Surrogate-model predictions for known or invented materials (not first-principles results).

HfGeO4 (space group P21/c), neutral oxygen monovacancy (V(O)), under oxygen-rich conditions; ML-r2SCAN; ΔEf 4.5 eV
a-Ba40.8Si6.1O53.1; ML-r²SCAN+rVV10 (remark: a learned potential made the glass); ΔE_form -3.0 eV atom⁻¹
a-Si21.2Zr13O60.5N5.3; ML-r2SCAN (remark: a learned potential made the glass); static relative permittivity 9
1T-TaSe2 contact to 1L-GaS; ML-r²SCAN+rVV10; energy per unit area to separate the interface into unrelaxed slabs 0.3 J m⁻²